Properties predicted by machine learning (not first-principles results)

| crystal | symmetry | case | functional | remark | result |
|---|---|---|---|---|---|
| monoclinic Na$_{2}$Co$_{2}$B$_{12}$O$_{21}$ | C2/c | point defect N$_\text{O}$ | ML-hybrid DFT (HSE06) | further charges may be stable | (0/−1) charge transition level above the VBM 1.83 eV |
| monoclinic In$_{2}$Si$_{2}$O$_{7}$(010) on top of tetragonal MgGeAs$_{2}$(100) | - | - | ML-r2SCAN+rVV10 | this method failed a lab check | work of separation W$_{sep}$ 1.68 J m-2 |
| CuSiCO4 | P-1 | N on O's site | ML-r2SCAN with HSE06 band edges | further charges may be stable | (0/−1) charge transition level above the VBM 2.07 eV |
| spinel Lu$_{2}$CdS$_{4}$ (331) | - | - | ML-DFT (r2SCAN) | - | IP 5.43 eV |
| MgBe2B2 | P-3m1 | (10-12) surface | ML-DFT (r2SCAN) | - | work function 3.88 eV |
| tetragonal LiZn$_{3}$InS$_{5}$ | I-4 | - | ML-r2SCAN+rVV10 | - | effective mass of a hole (m*$_{h}$) 1.00 m_e |
| Ir(111) on BaO-ended BaSnO3(001) (cubic perovskite structure) | - | - | ML-r2SCAN+rVV10 with HSE06 band edges | - | Schottky barrier Φ$_{n}$ 0.33 eV |
| monolayer WSe$_{2}$ in contact with NiAl(110) | - | - | ML-r2SCAN+rVV10 | - | unrelaxed work of separation W$_{sep}$ 0.57 J m-2 |
| GaAl11O17 | P63/mmc | (21-30) surface | ML-r2SCAN+U | - | specific surface energy 1.69 J m-2 |
| hexagonal LaBr$_{3}$(10-11) on top of tetragonal AgInSe$_{2}$(110) | - | - | ML-r2SCAN+rVV10 | this method failed a lab check | work of separation W$_{sep}$ 0.34 J m-2 |
| orthorhombic Sr$_{3}$MnO$_{4}$ | Pmn2$_{1}$ | point defect Na$_\text{Sr}$, in the growth that favours it most | ML-r2SCAN with HSE06 band edges | further charges may be stable | defect formation enthalpy with the Fermi energy at midgap -0.25 eV |
| amorphous Zn40In23Sn22W15 oxide | - | - | ML-r2SCAN+rVV10 | a learned potential made the glass | mass density ρ$_{m}$ 6.52 g/cm3 |
| orthorhombic Ho$_{3}$Zr$_{3}$Ta$_{6}$FeO$_{27}$ | Cmc2$_{1}$ | point defect N$_\text{O}$ | ML-hybrid DFT (HSE06) | further charges may be stable; 4f levels left out | (0/−1) charge transition level above the VBM 1.69 eV |
| RbFeMo2O8 | P-3 | (01-13) surface, from the bulk band edges | ML-DFT (r2SCAN) | - | IP 8.11 eV |
| glassy Se$_{0.62}$Ge$_{0.27}$As$_{0.11}$ | - | - | ML-r2SCAN with HSE06's shift | a learned potential made the glass; this method failed a lab check | estimated Tauc optical gap 1.54 eV |
| Zr5C3N | Cmmm | (131) surface | ML-DFT (PBEsol) | - | work function 3.30 eV |
| InAlAs$_{2}$/amorphous Tb$_{0.7}$As$_{0.3}$O$_{1.1}$N$_{0.47}$ interface | - | - | ML-r2SCAN with hybrid band edges | a learned potential made the glass; this method failed a lab check; 4f levels left out | CBO (insulator relative to the semiconductor) 1.31 eV |
| Nb in the Al matrix (T = 550 K) | - | - | ML-DFT (r2SCAN) | - | intergranular segregation free energy -0.38 eV |
| cubic TiN(100) contact on hexagonal CuAlO$_{2}$(10-10) | - | - | ML-r2SCAN+rVV10 with HSE06 band edges | this method failed a lab check | Schottky barrier Φ$_{n}$ 0.77 eV |
| amorphous SiO2/HfO2 with an oxide layer of 75% Pm and 25% Dy | - | - | ML-DFT (r2SCAN) | a learned potential made the glass; this method failed a lab check; the HfO2 is largely crystalline | threshold voltage shift ΔV$_{th}$ -0.515 V |
| orthorhombic Mo$_{3}$O$_{5}$(PO$_{4}$)$_{2}$ | Immm | - | ML-r2SCAN+rVV10, from the Fermi surface | - | ⟨ω$_{p}$⟩ 2.55 eV |
| Al$_{3}$Sc(111)/Al$_{2}$SiO$_{5}$(101) (andalusite type) | - | - | ML-r2SCAN+rVV10 with HSE06 band edges | - | Schottky barrier Φ$_{n}$ 2.38 eV |
| tetragonal Sr$_{2}$IrN$_{2}$ (110) | I4/mmm | - | ML-DFT (r2SCAN) | - | work function 2.73 eV |
| junction between Cd$_{0.9375}$Zn$_{0.0625}$Te and Hg$_{0.375}$Cd$_{0.625}$S$_{0.3125}$Te$_{0.6875}$, strained to CdTe (001) | - | - | ML-HSE06 + spin-orbit coupling | this method failed a lab check | conduction band offset of the second layer with respect to the first layer -0.72 eV |
| interface between Ti$_{3}$Ca and amorphous ZrO$_{2}$ | - | - | ML-DFT (r2SCAN) | a learned potential made the glass | unrelaxed work of separation 3.72 J m-2 |
| trigonal KLiFe$_{2}$Br$_{8}$ (0001) | P-3 | - | ML-DFT (r2SCAN) | - | IP 7.05 eV |
| monolayer phosphorene in contact with 1T-TaSe$_{2}$ | - | - | ML-r2SCAN+rVV10 with HSE06 band edges | this method failed a lab check | Schottky barrier Φ$_{n}$ 1.11 eV |
| orthorhombic TiMo$_{2}$N$_{4}$ (100) | Pnnm | - | ML-DFT (r2SCAN) | - | specific surface energy 2.46 J m-2 |
| Zr$_{3}$In/BeTe(001) interface | - | - | ML-DFT (r2SCAN) | - | interfacial energy 0.12 J m-2 |
| monoclinic In$_{8}$CoCu$_{7}$Te$_{16}$ | C2/m | point defect Cu$_\text{i}$, in the growth that favours it most | ML-r2SCAN+rVV10 with HSE06 band edges | further charges may be stable | defect formation enthalpy with the Fermi energy at midgap 0.70 eV |
| tetragonal Ba$_{2}$ZrON$_{2}$ (111) | P4/nmm | - | ML-DFT (r2SCAN) | - | specific surface energy 0.80 J m-2 |
| Os(0001)/GaN(10−10) (wurtzite type) | - | - | ML-r2SCAN+rVV10 with HSE06 band edges | - | Schottky barrier Φ$_{n}$ 1.50 eV |